ML estimates for real and hypothetical materials:

Interstitial Li in YMo2SbO9 in C2/c was studied in ML-r2SCAN with HSE06 band edges (remark: further charges may be stable), where its (+/0) CTL above the VBM equals 3.15 eV.

W<sub>2</sub>C(111) on a MgO(100) substrate was studied in ML-r2SCAN+rVV10 with HSE06 band edges (remark: this method failed a lab check), where its Schottky barrier height for electrons equals 2.68 eV.

Within ML-r2SCAN+U+rVV10, K<sub>6</sub>Na<sub>2</sub>MnMo<sub>6</sub>O<sub>24</sub>·12H<sub>2</sub>O in #166 is found to have an estimated band-gap energy of 3.02 eV.

thulium magnesium telluride (Tm<sub>2</sub>MgTe<sub>4</sub>) in #227 was studied in ML-r2SCAN+rVV10, where its rigidity modulus equals 15.9 GPa.

sodium cerium thallium fluoride (NaCe<sub>2</sub>Tl<sub>4</sub>F<sub>13</sub>) in #2 was studied in ML-DFT (r2SCAN), where its estimated band-gap energy equals 1.56 eV.

Within ML-r2SCAN+rVV10, amorphous silicon yttrium oxynitride (Si<sub>0.64</sub>Y<sub>0.36</sub>O<sub>0.728</sub>N<sub>0.728</sub>) (remark: a learned potential made the glass) is found to have an E of 135 GPa.

monolayer ZrNCl on AuAl2(111) was studied in ML-r2SCAN+rVV10 with HSE06 band edges (remark: this method failed a lab check), where its Schottky barrier height for electrons equals 0.11 eV.

IrGa on InGaP2(110) was studied in ML-DFT (r2SCAN), where its interface energy per unit area equals 0.62 J/m2.